Estimates, from a fitted model

Columns: ML-estimated bulk modulus [GPa]; ML-estimated thermal conductivity [W/mK]; ML-estimated formation enthalpy [eV/atom]
Sn₂Ga₂BaO₈, 85, 2.87, -2.3
Fe₃Te₄, 31.8, 3.35, -0.16
As₇Fe₃, 123, 8.6, -0.28
K2TeHBr7, 12.6, 0.392, -1.0
Sm2Ti4S11, 71, 1.17, -1.7
CrAsO4, 93, 8.7, -1.8
hexagonal AlRhCe (space group P6̄2m, No. 189), 92, 5.2, -0.9
Sr₂CaBe₂Bi₂O₈, 76, 1.31, -2.5
ZnNaO₂, 74, 5.0, -1.6
BiDyO₃, 86, 1.49, -2.5
NiCS3, 36.8, 4.72, -0.22
Nb₃Se, 188, 16.6, -0.44
MgCaGe₂O₆, 107, 5.4, -2.6
Ta₂KAs₂, 53, 8.3, -0.53
CdSbCu, 69, 31.0, -0.07
Ti₀.₂₃V₀.₇₇, 145, 15.3, -0.05
Te4Yb2Zn, 40.8, 1.07, -1.2
BP₃, 84, 21.0, -0.26
Ga₂N, 102, 28.2, -0.28
AsCl₅ (arsenic(V) chloride), 7.6, 1.33, -0.59
Ir₂Sn₄O, 138, 2.57, -0.59
Y3Ru2, 86, 6.6, -0.34
SrBa₂K₃PO₇, 58, 0.91, -2.7
Cs3ScF6, 27.4, 0.87, -3.6